| Crystal | Space group | System | Functional | Surface energy [J/m2] |
|---|---|---|---|---|
| Ga35VN36 | P3m1 | (0001) surface | ML-DFT-r2SCAN | 1.98 |
| (102) Ga2GeS surface | I-42d | - | ML-DFT-r2SCAN | 0.71 |
| ScTaZr2 | Fm-3m | (111) surface | ML-r²SCAN+rVV10 | 1.86 |
| (20-21) ErPdTl surface | P-62m | - | ML-DFT-r2SCAN | 1.09 |
| (010) Zr2IrGa3 surface | Cm | - | ML-DFT-PBEsol | 1.72 |
| (100) MnLa6N8 surface | Fm-3m | - | ML-DFT-r2SCAN | 0.59 |
| (001) Mg2W7 surface | C2/m | - | ML-DFT-r2SCAN | 0.75 |
| (10-13) Mn4N4Ni surface | P-3m1 | - | ML-DFT-r2SCAN | 1.27 |
| (010) Ag2AuPSe4 surface | Pmn21 | - | ML-DFT-r2SCAN | 0.13 |
| (103) V2Si3 surface | I4/mmm | - | ML-DFT-r2SCAN | 2.00 |
| (012) La6Co2In surface | Immm | - | ML-DFT-r2SCAN | 0.78 |
| (001) Ba2ZrO4 surface | Pbam | - | ML-r²SCAN+rVV10 | 0.84 |
| (102) Mg3Pd5B surface | Pmc21 | - | ML-DFT-r2SCAN | 1.40 |
| Ga3Si2Ge2Au3 | Pnma | (001) surface | ML-DFT-r2SCAN | 0.74 |
| (001) ZnY2Se4 surface | Pnma | - | ML-DFT-r2SCAN | 0.57 |
| Ba2Mg3PtTl2Ga2 | P-4m2 | (112) surface | ML-DFT-r2SCAN | 0.63 |